formula & symmetry & method & electron band mass [m₀] \\
\hline
C$_{15}$H$_{20}$O$_{3}$ & P-1 & ML-r2SCAN+rVV10 & 9 \\
RaMgBiH & P3m1 & ML-r2SCAN+rVV10 & 0.22 \\
ZnSnO$_{3}$ & Pnma & ML-r2SCAN & 0.23 \\
K$_{2}$Pd(CrO$_{3}$)$_{2}$ & C2/m & ML-r2SCAN & 4 \\
Sm$_{2}$S$_{3}$ & Pbcn & ML-r2SCAN & 0.7 \\
SrCr$_{10}$O$_{15}$ & Cmce & ML-r2SCAN+U & 11 \\
CsLaW2O8 & P-3m1 & ML-r2SCAN & 1.6 \\
Ga$_{27}$P$_{26}$N & P1 & ML-r2SCAN & 0.4 \\
BaLa$_{2}$MoO$_{5}$ & Imm2 & ML-r2SCAN+U & 0.9 \\
LiSrF$_{3}$ & R3c & ML-r2SCAN & 0.6 \\
KLuMgS3 & Cmcm & ML-r2SCAN & 0.7 \\
AgFe$_{3}$(PO$_{4}$)$_{3}$ & C2/c & ML-r2SCAN+U & 21 \\
P$_{2}$OF$_{5}$ & C2 & ML-r2SCAN+U & 2.3 \\
Pb$_{4}$MgF$_{10}$ & R-3m & ML-r2SCAN & 0.9 \\
ZnSbF$_{7}$ & Imma & ML-r2SCAN & 0.7 \\
ordered Rb$_{4}$CI$_{1.5}$Br$_{1.5}$ & R-3m & ML-r2SCAN & 0.6 \\
Rb2TeO2F4 & I4/m & ML-r2SCAN & 0.9 \\
Sm$_{3}$CuSnS$_{7}$ & P6$_{3}$ & ML-r2SCAN & 0.9 \\
MgIn$_{6}$As$_{4}$Se$_{4}$ & Fddd & ML-r2SCAN+rVV10 & 0.09 \\
HCl & C2/c & ML-r2SCAN+rVV10 & 0.5 \\
Na$_{2}$Cr$_{2}$O$_{7}$·2H$_{2}$O & Cc & ML-r2SCAN & 15 \\
LaMg$_{3}$InAs$_{4}$ & P2/m & ML-r2SCAN+rVV10 & 0.4 \\
Ag(NH3)Br & P21/m & ML-r2SCAN+rVV10 & 0.4 \\
SrRh$_{2}$Se$_{4}$ & P-6 & ML-r2SCAN & 0.6 \\